# Approximate values from a learned model for possibly hypothetical materials

Task: estimate the ML-r2SCAN+rVV10 shifted to the HSE06 gap result for CaBr4 [No. 2].
Answer: optical constant n at 589 nm 2.2

Task: estimate the ML-r2SCAN shifted to the HSE06 gap result for BaNdZr3ClF16 [No. 15].
Answer: optical constant n at 589 nm 1.6

Q: What does ML-r2SCAN+rVV10 shifted to the HSE06 gap give for GaAlP2S8 [P222]?
A: The optical constant n at 589 nm is 2.1.

Q: What does ML-r2SCAN shifted to the HSE06 gap give for GdNaP4O12 [No. 14]?
A: The optical constant n at 589 nm is 1.6.